crystal  space group  functional  reflectance (dip in reflectance) [%]
hexagonal titanium nickel telluride (Ti6NiTe2)  P-62m  ML-r2SCAN  47.9
tetragonal Ru-Mg-Ni-Nb compound RuMgNiNb  P4/mmm  ML-r2SCAN  50.2
TiNiRhHf  F-43m  ML-r2SCAN  35.6
hexagonal titanium lithium antimonide (Ti6LiSb2)  P-62m  ML-r2SCAN  45.1
tetragonal barium platinum zinc silicide (BaPtZn4Si2)  P4/mmm  ML-r2SCAN  48.6
tetragonal calcium palladium arsenide (CaPd2As2)  I4/mmm  ML-r2SCAN  39.4
monoclinic Nd4GePSe2  P2/m  ML-r2SCAN+rVV10  27.6
rhombohedral barium palladium phosphide (Ba2Pd6P)  R-3m  ML-r2SCAN  40.3